Predictions of a model fitted to DFT for real and hypothetical materials (not simulated directly).

MgZrFe2Ge2 in P4mm / ML-r²SCAN / single-crystal elastic constant C11 157 GPa
V2LiAu3 in P63/mmc / ML-r²SCAN / single-crystal elastic constant C11 177 GPa
Y3Fe3Ni2O10F2 in R-3, No. 148 / ML-r2SCAN+U / single-crystal elastic constant C11 280 GPa
SbS2 in P-1, No. 2 / ML-r2SCAN+rVV10 / single-crystal elastic constant C11 52 GPa
Sc2NiSi2 in C2/m / ML-r²SCAN / single-crystal elastic constant C11 215 GPa
Ba2InTaO6 in C2/m / ML-r²SCAN / single-crystal elastic constant C11 260 GPa
AuMn in Fm-3m, No. 225 / ML-r²SCAN / single-crystal elastic constant C11 131 GPa
Al2RuVO6 in P63/mmc, No. 194 / ML-r2SCAN+U / single-crystal elastic constant C11 439 GPa
Ca4Ta12Sb18Ir22Au in Pmma, No. 51 / ML-r²SCAN / single-crystal elastic constant C11 254 GPa
Ba8Mg2Ga4Pt8Au in P4/mmm, No. 123 / ML-r²SCAN / single-crystal elastic constant C11 78 GPa
BeGe2 in Fm-3m, No. 225 / ML-r²SCAN / single-crystal elastic constant C11 137 GPa
Ag3Au4Pd in P4/mmm / ML-r²SCAN / single-crystal elastic constant C11 171 GPa
ordered MnNi2In0.5Al0.5 in P4/mmm, No. 123 / ML-r²SCAN / single-crystal elastic constant C11 258 GPa
SrV2O4 in P21/m, No. 11 / ML-r2SCAN+U / single-crystal elastic constant C11 235 GPa
V5Au4Pd in P4/mmm / ML-r²SCAN / single-crystal elastic constant C11 263 GPa
Zn8Te7SeS in P-42c / ML-r²SCAN / single-crystal elastic constant C11 82 GPa
CuTi2Se4 in P2/m, No. 10 / ML-r²SCAN / single-crystal elastic constant C11 122 GPa
Ag2BeGeTe4 in I-4 / ML-r2SCAN+rVV10 / single-crystal elastic constant C11 67 GPa
Cu2NiSiO5 in C2/m, No. 12 / ML-r2SCAN+U / single-crystal elastic constant C11 209 GPa
Ac2ZnCrO6 in P1, No. 1 / ML-r2SCAN+U / single-crystal elastic constant C11 253 GPa
MgGa2GeP4 in Pc, No. 7 / ML-r2SCAN+rVV10 and r2SCAN / single-crystal elastic constant C11 136 GPa
LaAgSi in P63/mmc, No. 194 / ML-r²SCAN / single-crystal elastic constant C11 154 GPa
CaNi2Pt2 in P4/nmm, No. 129 / ML-r²SCAN / single-crystal elastic constant C11 226 GPa
Mn3Pt4Ta in I4/mmm, No. 139 / ML-r²SCAN / single-crystal elastic constant C11 287 GPa
Sr2RuGa in P21/m, No. 11 / ML-r²SCAN / single-crystal elastic constant C11 65 GPa
LiNd9Ni4Sn5Os3 in P4/mmm / ML-r²SCAN / single-crystal elastic constant C11 129 GPa
MgRh6As4 in P-6m2, No. 187 / ML-r²SCAN / single-crystal elastic constant C11 270 GPa
Nb2Mn3Si5 in P4/mnc / ML-r²SCAN / single-crystal elastic constant C11 366 GPa
BaRu2 in P63/mmc, No. 194 / ML-r²SCAN / single-crystal elastic constant C11 136 GPa
olivine-type NaYGeO4 / ML-r²SCAN / single-crystal elastic constant C11 159 GPa
CaY3Sn2 in Pmma, No. 51 / ML-r²SCAN / single-crystal elastic constant C11 98 GPa
Ca21Y3MnIn4Fe in I4/mcm / ML-r²SCAN / single-crystal elastic constant C11 46 GPa